Learned estimates of DFT results (not simulated directly).

| Formula | Method | Remark | Hole barrier from the first layer into the second [eV] |
|---|---|---|---|
| InAlAs (In content 75%)/In₀.₃₁₂₅Al₀.₅Ga₀.₁₈₇₅P heterojunction (substrate: InP(001)) | ML-HSE06+SOC | this method failed a lab check | 0.38 |
| AlAsSb (Sb content 93.75%)/AlAsSb (Sb content 68.75%) heterojunction (substrate: InP(001)) | ML-HSE06+SOC | this method failed a lab check | 0.23 |
| In0.25Ga0.75Sb/InAs0.9375P0.0625 on InAs(110) | ML-HSE06+SOC | this method failed a lab check | 0.76 |
| GaAsSb (Sb content 6.25%)/Al₀.₈₁₂₅Ga₀.₁₈₇₅As₀.₆₈₇₅Sb₀.₃₁₂₅ heterojunction (substrate: AlAs₀.₆₂₅P₀.₃₇₅(001)) | ML-HSE06+SOC | this method failed a lab check | 0.00 |